Machine-learning estimates, not calculations

With ML-r2SCAN+rVV10, we obtain for rhombohedral GeTe(11-20) on top of orthorhombic PbO(100) an ideal work of separation of 0.3 J m-2. With ML-r2SCAN+rVV10, we obtain for Fm-3m Au(100) on R-3m NaScO2(10-14) (remark: this method failed a lab check: work of separation) an ideal work of separation of 0.7 J m-2. Calculations on ruthenium diboride-type OsB2(110) covered by Sc(0001) with ML-r2SCAN+rVV10 (remark: this method has passed no lab check, and failed one on pairs that react) yield an ideal work of separation of 4.7 J m-2. With ML-r2SCAN+rVV10, we obtain for orthorhombic RuP2(010) on top of rhombohedral SmSI(0001) an ideal work of separation of 0.3 J m-2. Calculations on Pnma SrRuO3(010) on I-42d MgGeP2(100) with ML-r2SCAN+rVV10 (remark: this method failed a lab check: work of separation) yield an ideal work of separation of 2 J m-2. With ML-r2SCAN+rVV10, we obtain for I4/mcm V5Si3(110) on Fm-3m NaF(100) (remark: this method failed a lab check: work of separation) an ideal work of separation of 1 J m-2. Calculations on B2 VTc(111) on top of hexagonal Cr2AlC(0001) with ML-r2SCAN+rVV10 yield an ideal work of separation of 5 J m-2. Calculations on hexagonal Co(10-11) on top of FeB-type ZrGe(110) with ML-r2SCAN+rVV10 yield an ideal work of separation of 3 J m-2. With ML-r2SCAN+rVV10, we obtain for rhombohedral MoB2-type MoB2(10−14) covered by Pt(001) (remark: this method has passed no lab check, and failed one on pairs that react) an ideal work of separation of 4.4 J m-2. With ML-r2SCAN+rVV10, we obtain for hexagonal Ru(10-10) on top of orthorhombic GeS(100) (remark: this method failed a lab check: work of separation) an ideal work of separation of 2.7 J m-2. Calculations on F-43m CuCl(110) on I-42d CuInS2(110) with ML-r2SCAN+rVV10 yield an ideal work of separation of 0.9 J m-2. Calculations on Pnma Nb2C(201) on 6H SiC(10-10) with ML-r2SCAN+rVV10 (remark: this method failed a lab check: work of separation) yield an ideal work of separation of 4.5 J m-2. Calculations on Pnma LaGaO3(001) on P-4m2 InGaP2(112) [zincblende (110)] with ML-r2SCAN+rVV10 yield an ideal work of separation of 1.5 J m-2. Calculations on P4/mmm TiAl(001) on P-43n Ag3PO4(100) with ML-r2SCAN+rVV10 (remark: this method failed a lab check: work of separation) yield an ideal work of separation of 4.2 J m-2. Calculations on hexagonal Ru7B3(10-10) on top of tetragonal Li2CN2(101) with ML-r2SCAN+rVV10 (remark: this method failed a lab check: work of separation) yield an ideal work of separation of 1.2 J m-2. Calculations on Im-3m Nb(110) on Fm-3m YP(100) with ML-r2SCAN+rVV10 yield an ideal work of separation of 2.4 J m-2.